Machine-learned estimates follow: all values approximate what the named method would give, and none is a calculation or measurement. Some random noise has been added.

We consider the complex formed by zinc at an interstitial site and nitrogen at an interstitial site in zincblende Si0.5Ge0.5 (F-43m, long-range-ordered alloy), for which the ML-estimated HSE binding energy of the complex (positive means attraction) for neutral defects is 1.6 eV.
Note on a monovacancy with three Ga substituted in its first shell in elemental silicon after capturing the vanadium interstitial: trap binding energy (last interstitial only, all species neutral, positive if trapped) with ML-estimated HSE is 2.2 eV.
If you need the E_b for neutral pair from neutral constituents (isolated defects minus complex) for a nearest-neighbor Ag_{Ge}–Br_{Ge} pair in zinc-blende Si₀.₅Ge₀.₅ (F4̄3m, #216, an ordered alloy), ML-estimated HSE gives 1.3 eV.
We consider a F$_\text{Si}$-C$_\text{Si}$ pair in zinc-blende Si$_{0.5}$Ge$_{0.5}$ (an ordered alloy), for which the ML-estimated HSE binding energy E$_{b}$ (neutral defects, positive if bound) is about 0.3 eV.
The short answer is that the ML-estimated HSE binding energy (positive if they attract) (between neutral defects) for the (Re_Ge–Si_Ge) defect complex in germanium is 0.0 eV.
The ML-estimated HSE data give the overall cluster binding energy (all species neutral, positive when more stable than the fully separated parts) for a vacancy with two Zn and one B on neighbouring lattice sites in Si-I as 4.28 eV.
Q: What is the ML-estimated HSE complex binding energy for neutral pair from neutral constituents (positive if bound) for a complex of a Zr-for-Si substitution and a N-for-Si substitution in zinc-blende SiGe (F-43m, ordered alloy)? A: about 0.7 eV.
In the case of Mo on Ge's site next to Ti on Ge's site in diamond-cubic Ge (Fd-3m), the complex binding energy (isolated defects minus complex) for neutral defects from ML-estimated HSE is about 0.75 eV.
What does ML-estimated HSE give for the binding energy (neutral pair from neutral constituents, > 0 is attractive) of the S(Ge)-Sb(Ge) associate in zinc-blende SiGe (F4̄3m, an ordered alloy)? 0.56 eV.
Estimated binding energy (positive if they attract) (between neutral defects) for interstitial Cu next to interstitial Na in diamond-cubic Ge (Fd-3m) (ML-estimated HSE): about 0.9 eV.
Applied to the ZnPV complex in silicon-I (remark: all defects neutral), ML-estimated HSE gives the total vacancy-dopant binding energy as 3.8 eV.
For a vacancy with two P and two Zn on neighbouring lattice sites in diamond-cubic germanium (Fd-3m) (remark: all defects neutral), the ML-estimated HSE overall binding energy is 4.8 eV.
[ML-estimated HSE] The pair binding energy (neutral defects, energy released on pairing) for the Mn–Zn complex (MnSi–ZnSi) in Si is about 0.66 eV.
With ML-estimated HSE, the trap binding energy (last interstitial only, all species neutral, positive if trapped) for silicon-I containing the B interstitial attached to the AlV complex is 6.0 eV.
